A fitted model's guesses (not first-principles results):

Q: What does ML-r²SCAN+rVV10 give for Ge2Te2MoSe4 (P-3m1, no. 164)?
A: The K is 27 GPa.

Task: estimate the ML-r²SCAN+rVV10 result for ZrAg4Te4 (I-42m, no. 121).
Answer: K 43 GPa

Q: What does ML-r²SCAN give for niobium monoselenide (Pnma, no. 62)?
A: The K is 125 GPa.

Task: estimate the ML-r²SCAN result for GaIn3Ca3 (C2/m, no. 12).
Answer: K 40 GPa